ML estimates for possibly hypothetical materials (not simulated directly)

We ran ML-r²SCAN on V2Cu8Zn [C2/m, no. 12] and found that its DOS(EF) is 0.439 per eV per atom. When Ca2RhPd [P4/mmm, no. 123] is calculated with ML-r²SCAN, the DOS(EF) is 0.389 per eV per atom. We ran ML-r²SCAN on Ti2AlGaBi8 [P4mm] and found that its DOS(EF) is 0.492 per eV per atom. When Os2AlSi [P4/mmm] is calculated with ML-r²SCAN, the DOS(EF) is 0.318 per eV per atom. When Mg18Ta3Zn7In6 [P4mm, no. 99] is calculated with ML-r²SCAN, the DOS(EF) is 0.324 per eV per atom. We ran ML-r2SCAN+rVV10 on Ag2GaSnSe4 [I-4, no. 82] and found that its DOS(EF) is 0.374 per eV per atom. We ran ML-r²SCAN on FePt6Cu [Fm-3m, no. 225] and found that its DOS(EF) is 0.81 per eV per atom. We ran ML-r²SCAN on Zr2RuP [P6_3/mmc, no. 194] and found that its DOS(EF) is 0.81 per eV per atom. We ran ML-r²SCAN on Ce4N2S3 [C2/m, no. 12] and found that its DOS(EF) is 0.601 per eV per atom. We ran ML-r²SCAN on La2YSi2 [Immm] and found that its DOS(EF) is 0.535 per eV per atom. We ran ML-r²SCAN on Zr2Ti8VGa3Ni6 [I4mm, no. 107] and found that its DOS(EF) is 0.637 per eV per atom. We ran ML-r²SCAN on LiAu4 [I4/m, no. 87] and found that its DOS(EF) is 0.244 per eV per atom. We ran ML-r²SCAN on Tm2ScAuO [P4/mmm, no. 123] and found that its DOS(EF) is 0.682 per eV per atom. When SmPd3S4 [Pm-3n] is calculated with ML-r²SCAN, the DOS(EF) is 0.446 per eV per atom. We ran ML-r²SCAN on RhPtZn2 [P4/mmm] and found that its DOS(EF) is 0.261 per eV per atom. We ran ML-r²SCAN on Heusler Pd2TiIn and found that its DOS(EF) is 0.79 per eV per atom.